Provenance: each value below was estimated by a machine-learned model emulating the named method, and none was calculated or measured. Some random noise has been added.

If you need the segregation energy (minimum dopant energy over interface sites minus its energy within the semiconductor) for an extra Zr atom between lattice sites at the interface between YGe and Ge(001) (remark: an idealized interface), ML-estimated r2SCAN gives -0.4 eV.
The short answer is that the ML-estimated r2SCAN segregation energy per atom (most stable interface position minus a position inside the semiconductor) for a single Al interstitial at the Si(001) face beneath a layer of LaZn (remark: an idealized interface) is about -3.1 eV.
As for the nearest-neighbour pair of Al on the Si sublattice and one Be atom in place of a host Ge atom in SiGe, the pairing energy (isolated neutral defects minus neutral pair, positive if bound) with ML-estimated HSE06 comes out at 0.24 eV.
When the Ru_Ge substitutional defect next to an extra W atom between lattice sites in SiGe, ordered as zinc blende (the real alloy is random) is treated with ML-estimated HSE06, the pair binding energy (neutral charge states, negative if unbound) is 1.7 eV.
Estimated interstitial detachment energy (cost of moving the added interstitial far from the cluster, all species neutral) for the defect in Ge (Fd-3m) made by adding one Fe atom in an interstitial position to a cluster of one Te substituted next to a vacancy (ML-estimated HSE06): 3.50 eV.
Here the incremental binding energy (separate cluster and interstitial minus the combined complex, all neutral) for one Co atom in an interstitial position added to a vacant site bordered by four In in substitutional positions in germanium is given by ML-estimated HSE06 as 1.9 eV.
For a system consisting of NiAl(110) on B-ended aluminium diboride-type ZrB2(0001) with 6.9 atoms of S per square nanometre trapped beneath the film (remark: not checked against measurements), the ML-estimated r2SCAN relaxed work of adhesion is 0.4 J/m2.
The table lists the ML-estimated r2SCAN segregation energy for one Sb atom in place of a host Si atom where TaCr2 meets Si(111) (remark: an idealized interface) as about -1.04 eV.
Density functional theory with ML-estimated HSE06 puts the complex binding energy (sum of the two neutral formation energies minus that of the neutral pair) for vanadium at an interstitial site paired with one Se atom in place of a host N atom at nearest-neighbour distance in BN (P63/mmc) at 0.9 eV.
